Within ML-r²SCAN, Ge dissolved in Co (hcp) at 850 K is found to have a grain boundary segregation free energy of -0.28 eV.

I in Al at 750 K was studied in ML-r²SCAN, where its grain boundary segregation free energy equals -1.77 eV.

the Co host with Tl solute at T = 550 K was studied in ML-r²SCAN, where its grain boundary segregation free energy equals -0.93 eV.

Within ML-r²SCAN, the W host with Bi solute at T = 400 K is found to have a grain boundary segregation free energy of -2.30 eV.

the Ni host with Tl solute at T = 650 K was studied in ML-r²SCAN, where its grain boundary segregation free energy equals -0.97 eV.

Zn in Ni at 900 K was studied in ML-r²SCAN, where its grain boundary segregation free energy equals -0.17 eV.

the Co host with Br solute at T = 650 K was studied in ML-r²SCAN, where its grain boundary segregation free energy equals -1.21 eV.

the W host with Bi solute at T = 500 K was studied in ML-r²SCAN, where its grain boundary segregation free energy equals -2.33 eV.

Within ML-r²SCAN, the Al host with Rh solute at T = 500 K is found to have a grain boundary segregation free energy of -0.51 eV.

Within ML-r²SCAN, the Cu host with Li solute at T = 650 K is found to have a grain boundary segregation free energy of -0.24 eV.

Within ML-r²SCAN, Mg in Mo at 650 K is found to have a grain boundary segregation free energy of -0.51 eV.

the Al host with H solute at T = 850 K was studied in ML-r²SCAN, where its grain boundary segregation free energy equals -0.18 eV.

Within ML-r²SCAN, the Rh host with F solute at T = 500 K is found to have a grain boundary segregation free energy of -1.42 eV.

the Ta host with Mg solute at T = 600 K was studied in ML-r²SCAN, where its grain boundary segregation free energy equals -0.64 eV.

the Cu host with Rh solute at T = 450 K was studied in ML-r²SCAN, where its grain boundary segregation free energy equals -0.13 eV.

the Ir host with Mn solute at T = 600 K was studied in ML-r²SCAN, where its grain boundary segregation free energy equals -0.16 eV.

the Ru host with Sr solute at T = 550 K was studied in ML-r²SCAN, where its grain boundary segregation free energy equals -1.68 eV.

C dissolved in Co (hcp) at 750 K was studied in ML-r²SCAN, where its grain boundary segregation free energy equals -0.55 eV.

the W host with Mn solute at T = 600 K was studied in ML-r²SCAN, where its grain boundary segregation free energy equals -0.65 eV.

Within ML-r²SCAN, the W host with N solute at T = 450 K is found to have a grain boundary segregation free energy of -2.88 eV.

the Pd host with Sn solute at T = 700 K was studied in ML-r²SCAN, where its grain boundary segregation free energy equals -0.23 eV.

Within ML-r²SCAN, the Rh host with Pt solute at T = 750 K is found to have a grain boundary segregation free energy of -0.22 eV.

Within ML-r²SCAN, Na in Ag at 600 K is found to have a grain boundary segregation free energy of -0.25 eV.

the Ag host with F solute at T = 750 K was studied in ML-r²SCAN, where its grain boundary segregation free energy equals -0.59 eV.